# A fitted model's guesses for materials that may not exist

Pb3Sn3Ti6Mg4Li6 [R-3, rhombohedral] by ML-r2SCAN -> estimated E_gap 0.07 eV
Ru3Cu4Ga3Y6 [Cmcm, orthorhombic] by ML-r2SCAN -> estimated E_gap 0.00 eV
AgBa4Si [C2/c, monoclinic] by ML-r2SCAN -> estimated E_gap 0.00 eV
ordered Ba0.5Ca0.5N2 [P-3m1, trigonal] by ML-r2SCAN+rVV10 -> estimated E_gap 0.00 eV
GaIn2Sr4 [P-42m, tetragonal] by ML-r2SCAN -> estimated E_gap 0.00 eV
ThBaN4 [P-3m1, trigonal] by ML-r2SCAN -> estimated E_gap 0.00 eV
Ca4AuZn [P4/mmm] by ML-r2SCAN -> estimated E_gap 0.00 eV
Cu4Ac3SrO10 [Pm, monoclinic] by ML-r2SCAN -> estimated E_gap 0.00 eV